Estimates, from a fitted model

# ML-estimated thermal conductivity κ [W/(m K)]; ML-estimated energy of formation [eV per atom]; ML-estimated melting temperature [kelvins]; ML-estimated atomic volume [Å³]; ML-estimated bulk modulus [GPa]
Ba2O5Sc2: 2.6 -3.52 2107 15.97 109
Sn0.1Ca0.9S: 3.2 -2.25 2065 23.1 63
K4As2O7: 1.5 -1.94 1081 17.46 32.8
potassium magnesium silicide (KMgSi): 2.5 -0.19 1034 27.6 27.5
ruthenium nitride (RuN3): 22 0.52 884 10.49 116
KC3Cl4: 1.5 -0.53 466 21.8 11.2
BaP3S6: 1.3 -0.80 957 24.0 23.1
MgZrSn intermetallic: 14 -0.50 1664 21.9 77
LaCoAs: 2.6 -0.96 1650 20.6 92
nickel zinc fluoride (Ni0.75Zn0.25F2): 4.6 -2.34 1410 11.11 111
Be0.02Zn0.98Se: 9 -0.86 1717 22.5 65
lithium scandium silver selenide (LiSc2AgSe4): 1.3 -1.50 1441 21.6 60
calcium praseodymium yttrium oxide (Ca4Pr3YO10): 1.4 -3.53 2152 15.04 116
bismuth rhodium carbide (BiRhC) (F-43m, cubic): 11 0.30 1115 16.80 127
Cd0.38Mn0.62Te: 1.6 -0.49 1232 30.9 36.8
Zr5MnBi3: 4.8 -0.53 1735 22.4 103
LiBeBS3: 6.4 -1.02 1209 15.92 57
In0.97Ga0.03Te: 0.8 -0.38 924 30.9 28.6
RbLaTi2O6: 2.1 -3.33 1880 12.78 122
Mg2Ge0.84Si0.16 (Fm-3m, cubic): 3.9 -0.34 1337 21.6 54
Ga10La6SiO26: 2.1 -2.90 1871 12.94 141
strontium niobium nitride (Sr16Nb5N19): 2.5 -1.14 1759 18.85 75
CrCaTb3As3O16: 3.0 -2.58 1584 13.41 114
EuS0.5O0.5: 2.4 -2.82 2134 21.6 74